The ML-estimated transverse velocity of VAsTeSe<sub>2</sub> is usually quoted as 2.0 km/s.